Surrogate-model predictions

crystal	space group	case	method	result
zinc-blende GaP	F-43m	Ba on Ga's site next to Mg on Ga's site	surrogate HSE06	fixed-charge binding energy for Ba_Ga(-1) + Mg_Ga(-1) → Ba_Ga–Mg_Ga(-2) -0.26 eV
monoclinic ZrO2	-	single Ga atom replacing Zr in the first coordination shell of interstitial Fe	ML-HSE06	binding energy (positive if they attract) (Ga_Zr(-1) + Fe_i(+1) → Ga_Zr–Fe_i(0)) 0.82 eV
θ-Al2O3	-	Zn_Al-O_i pair	ML-predicted HSE06	binding energy (Fermi level at mid-gap) 0.19 eV
4H-SiC	-	S-on-Si substitution in the first coordination shell of Be on the Si sublattice	ML-HSE06	fixed-charge binding energy for Be_Si(-2) + S_Si(+2) → Be_Si–S_Si(0) 2.11 eV
zinc-blende ZnTe	-	K on Zn's site next to N on Te's site	estimated HSE06	binding energy with the Fermi level at the valence band's top 1.13 eV
rutile GeO2	-	C_i-H_i complex	surrogate HSE06	binding energy (positive if they attract) (Fermi level at the conduction band's bottom) 1.54 eV
polar orthorhombic HfO2	Pca21	Lu on Hf's site next to a vacancy of Hf	surrogate HSE06	binding energy for E_F pinned at the conduction band's bottom -0.48 eV
SiGe, ordered as zinc blende (the real alloy is random)	-	B_Ge-Ni_i complex	ML-estimated HSE06	reaction energy gain for B_Ge(-1) + Ni_i(0) → B_Ge–Ni_i(-1) 0.18 eV
2H-WSe2	P63/mmc	K_i defect with one Zr atom in place of a host W atom as its nearest neighbour	surrogate HSE06	neutral complex dissociation energy 1.76 eV
cubic CdTe	-	I on Te's site next to Ti on Cd's site	ML-HSE06	binding energy (positive if they attract) (Fermi level at the valence band's top) -0.73 eV
β-Si3N4	P63/m	complex of Fe substituting for Si and Lu in place of one Si atom	ML-predicted HSE06	energy lowering upon pairing, Fe_Si(-2) + Lu_Si(-1) → Fe_Si–Lu_Si(-3) -0.95 eV
bixbyite In2O3	-	Ca_In-Sn_In complex	ML-HSE06	binding energy (positive if they attract) (Fermi level at the host's own trapped hole's level) -0.02 eV
diamond	-	Al on C's site next to Bi on C's site	surrogate HSE06	binding energy (positive if they attract) (Fermi level at mid-gap) 1.02 eV
hexagonal La2O3	-	substitutional C on the La site directly beside an extra Li atom between lattice sites	ML-predicted HSE06	pair binding energy (C_La(-5) + Li_i(+1) → C_La–Li_i(-4)) 1.91 eV
zinc-blende InP	-	Mg on In's site next to interstitial P	surrogate HSE06	binding energy (positive if they attract) (Mg_In(-1) + P_i(+3) → Mg_In–P_i(+2)) 1.59 eV
cubic Y2O3	Ia-3	interstitial Fe adjacent to Ca at a site normally held by Y	ML-predicted HSE06	charge-neutral pair binding energy 3.72 eV
CaF2	Fm-3m	Na at a site normally held by Ca with interstitial N as its nearest neighbour	ML-HSE06	association energy for Na_Ca(-1) + N_i(0) → Na_Ca–N_i(-1) 0.21 eV
wurtzite ZnO	-	Zn monovacancy adjacent to Ta substituting for Zn	ML-estimated HSE06	pair binding energy (Ta_Zn(+3) + v_Zn(-1) → Ta_Zn–v_Zn(+2)) 2.18 eV
HfZrO4	Pc	Fe on the Hf site next to a Be interstitial, an ordered alloy	ML-estimated HSE06	complex binding energy, Fe_Hf(+1) + Be_i(+2) → Fe_Hf–Be_i(+3) 0.12 eV
2H-MoS2	P63/mmc	Ge on Mo's site next to Re on Mo's site	ML-estimated HSE06	complex binding energy with E_F at mid-gap 0.76 eV
zinc-blende GaAs	F-43m	nearest-neighbour configuration of the Cl interstitial and substitutional Hf on the Ga site	ML-HSE06	binding energy in the neutral charge state 1.32 eV
orthorhombic Si2N2O	-	Ag on Si's site next to P on Si's site	ML-estimated HSE06	complex binding energy, Ag_Si(-3) + P_Si(-1) → Ag_Si–P_Si(-4) -0.56 eV
wurtzite BeO	-	C on O's site next to F on O's site	surrogate HSE06	complex binding energy, C_O(-1) + F_O(+1) → C_O–F_O(0) 1.2 eV
wurtzite AlN	P63mc	single Fe atom replacing Al paired with O substituting for N at nearest-neighbour distance	ML-estimated HSE06	binding energy (Fermi level at the conduction band's bottom) 0.65 eV
β-Ga2O3	C2/m	Cu on Ga's site next to interstitial vanadium (V, which isn't a vacancy)	ML-estimated HSE06 hybrid DFT	complex binding energy (> 0 is attractive) for neutral defects 5.04 eV
wurtzite GaN	P63mc	Fe_Ga-Ti_Ga pair	ML-predicted HSE06	binding energy (positive if they attract) (between neutral defects) 0.82 eV
crystalline InGaZnO4, with Ga and Zn ordered in rows	-	germanium on the zinc site paired with substitutional tellurium on the oxygen sublattice	estimated HSE06	Fermi-level-dependent binding energy at the valence band's top -2.13 eV
rutile SnO2	-	C_O substitutional defect directly beside the Br_O substitutional defect	ML-estimated HSE06	binding energy, neutral complex from neutral partners 1.53 eV
germanium	-	interstitial Be next to interstitial C	ML-estimated HSE06	fixed-charge binding energy for Be_i(+1) + C_i(0) → Be_i–C_i(+1) 1.9 eV
anatase TiO2	I41/amd	interstitial N next to interstitial vanadium (V, which isn't a vacancy)	estimated HSE06	binding energy (positive if they attract) (Fermi level at the conduction band's bottom) 0.7 eV
rhombohedral LaAlO3	R-3c	nearest-neighbor pair of Si in place of one La atom and Mn at an Al site	surrogate HSE06	energy lowering upon pairing, Mn_Al(-1) + Si_La(0) → Mn_Al–Si_La(-1) 0.83 eV
rock-salt MgO	-	Al on Mg's site next to Mn on Mg's site	surrogate HSE06	defect-pair binding energy for Al_Mg(+1) + Mn_Mg(0) → Al_Mg–Mn_Mg(+1) 0.05 eV